ML-DFT-r2SCAN predicts that crystalline Ta3HfN4 on amorphous HfO2 (remark: a learned potential made the glass; this method failed a lab check) has an effective work function of 4.5 eV.
ML-DFT-r2SCAN predicts that crystalline CuW on amorphous Al2O3 with 4.5 O/nm² between them (remark: a learned potential made the glass; this method failed a lab check) has an effective work function of 4.7 eV.
ML-DFT-r2SCAN predicts that Ti3Mo on amorphous SiO2 (remark: a learned potential made the glass; this method failed a lab check) has an effective work function of 3.8 eV.
ML-DFT-r2SCAN predicts that Au3La on amorphous HfSiO4 with 4.5 O/nm² between them (remark: a learned potential made the glass; this method failed a lab check) has an effective work function of 4.6 eV.
ML-DFT-r2SCAN predicts that the crystalline Hf3AlC4–a-ZrO2 interface (remark: a learned potential made the glass; this method failed a lab check) has an effective work function of 3.7 eV.
ML-DFT-r2SCAN predicts that Au3Nb on amorphous Al2O3 (remark: a learned potential made the glass; this method failed a lab check) has an effective work function of 4.7 eV.
ML-DFT-r2SCAN predicts that the Cr3Pt–a-HfO2 interface (remark: a learned potential made the glass; this method failed a lab check) has an effective work function of 4.1 eV.
ML-DFT-r2SCAN gives the largely disordered TiZr–a-Al2O3 interface, with 4.5 O/nm² at the interface (remark: a learned potential made the glass; this method failed a lab check) an effective work function of 3.6 eV.
ML-DFT-r2SCAN gives the crystalline IrN–a-ZrO2 interface (remark: a learned potential made the glass; this method failed a lab check) an effective work function of 4.6 eV.
ML-DFT-r2SCAN predicts that the largely disordered TcRu–a-HfO2 interface, with 7 O/nm² at the interface (remark: a learned potential made the glass; this method failed a lab check) has an effective work function of 5.2 eV.
ML-DFT-r2SCAN gives the Zr3Rh–a-SiO2 interface (remark: a learned potential made the glass; this method failed a lab check) an effective work function of 3.6 eV.
ML-DFT-r2SCAN gives the crystalline V3Pb–a-HfO2 interface (remark: a learned potential made the glass; this method failed a lab check) an effective work function of 3.9 eV.